Approximate values: calculated results with some random noise added.

Going by approximate r2SCAN+rVV10 with HSE06 band edges, the p-SBH for ScAlN2(010) [wurtzite (10-10)] with a PdCoO2(01-12) overlayer (remark: this method failed a lab check: a barrier's change between two metals on one substrate) should be about 1.37 eV.
What does approximate r2SCAN+rVV10 with HSE06 band edges give for the p-SBH of silica(001) (I-42d) with a pentatungsten trisilicide (100) overlayer (remark: this method failed a lab check: a barrier's change between two metals on one substrate)? about 5.47 eV.
Approximate r2SCAN+rVV10 with HSE06 band edges p-SBH for gallium phosphate (10-10) with a titanium trialuminide (112) overlayer (remark: this method failed a lab check: a barrier's change between two metals on one substrate): 6.22 eV.
In the approximate r2SCAN with HSE06 band edges description of TaV2 on O-terminated diamond(110) (remark: this method failed its lab check), the p-SBH is about 1.26 eV.
